## (210) AlLa3N surface [Pm-3m]
ML-r2SCAN results
electron work function: 2.6 eV

## Ga2Ni3Ge [C2/m], neutral missing Ga atom, Ga-rich
ML-r2SCAN results
E_f: 1.7 eV

## Pt2HfMg [Cmcm]
ML-r2SCAN results
B0: 155 GPa

## CrLaAsO [P4/nmm]
ML-r2SCAN results
remark: without LO-TO splitting
highest phonon wavenumber at q = 0 (without LO–TO splitting): 423 cm^-1